These calculated values have been blurred a little, so none is exact

compound	space group	case	method	result
wurtzite gallium nitride	-	Li-on-Ga substitution adjacent to a S-on-N substitution	approximate HSE06	transition level below conduction band (+1/0) 2.39 eV
cubic scandium oxide	Ia3̄, cubic	Mg-on-Sc substitution adjacent to a N-on-O substitution	approximate HSE06	binding energy (positive if they attract) (Mg_Sc(-1) + N_O(+1) → Mg_Sc–N_O(0)) 0.29 eV